ML-r2SCAN meta-GGA gives HoVB$_{4}$ (Immm, #71) a K of 217 GPa.
ML-r2SCAN meta-GGA predicts that V2CoIr9 (P4/mmm) has a K of 326 GPa.
ML-r2SCAN meta-GGA gives Ca$_{3}$InCu (P2$_{1}$/m, #11) a K of 30 GPa.
ML-r2SCAN meta-GGA gives NbO (Pm$\bar{3}$m, #221) a K of 266 GPa.
ML-r2SCAN+rVV10 predicts that C$_{3}$H$_{8}$O$_{6}$P$_{2}$Cd (P2$_{1}$/c, #14) has a K of 25 GPa.
ML-r2SCAN meta-GGA predicts that La$_{3}$CdAlSe$_{7}$ (P6$_{3}$, #173) has a K of 49 GPa.
ML-r2SCAN meta-GGA gives Pt$_{8}$Si$_{3}$ (Pm$\bar{3}$m, #221) a K of 249 GPa.
ML-r2SCAN meta-GGA predicts that ZrPt$_{6}$Al (P4/mmm, #123) has a K of 240 GPa.
ML-r2SCAN meta-GGA predicts that CsPrAs4O12 (P21) has a K of 43 GPa.
ML-r2SCAN meta-GGA gives LaRuRh$_{2}$Ga$_{4}$ (R$\bar{3}$m, #166) a K of 123 GPa.
ML-r2SCAN meta-GGA predicts that SrFePIrRh (P2$_{1}$2$_{1}$2$_{1}$, #19) has a K of 123 GPa.
ML-r2SCAN meta-GGA gives Ca$_{4}$Al$_{2}$Rh$_{10}$C$_{3}$N (I$\bar{4}$m2, #119) a K of 156 GPa.
ML-r2SCAN meta-GGA predicts that Ti$_{2}$Cu$_{2}$SnSb (R3m, #160) has a K of 111 GPa.
ML-r2SCAN meta-GGA predicts that BaBiTaO$_{6}$ (P$\bar{3}$1c, #163) has a K of 74 GPa.
ML-r2SCAN meta-GGA predicts that La3MgAlS7 (P63) has a K of 57 GPa.
ML-r2SCAN+rVV10 predicts that SrY$_{6}$AgTe$_{4}$Se$_{5}$ (P1, #1) has a K of 55 GPa.